Estimates, from a fitted model

Table. ML-estimated formation enthalpy [eV/atom].
BiHWO5 (P2_1/c, monoclinic) = -1.72
Rb10Ge4O13 = -2.00
Ta0.8Zr1.2N0.86 = -1.23
Ge2Os = -0.10
ZrFe2Si4 = -0.53
Y5Zn7Ag = -0.43
ErCl1.9012Br0.0588 = -2.28
Mo0.02W0.98N0.94 = -0.26
KRb3CoI3F15 = -2.13
Rb3AsSe4 = -0.96
P2S3 = -0.25
RbSb3 = -0.23
MnTb3Cs5Br16 = -2.09
Co2Fe3Rb2I9Cl6 = -0.89
AuBiNaCl7 = -0.94
Fe2Ca3N3Cl3 = -1.43
R-3m ErOF = -4.24
Pt0.485In0.485S2 = -0.48
Cd2N6 = 0.53
BaI2H4O2 = -1.40
KHoLu3O3F7 = -4.06
CrCl1.88I0.12 = -1.31
CdGa2 = 0.00
FeO4 = -0.49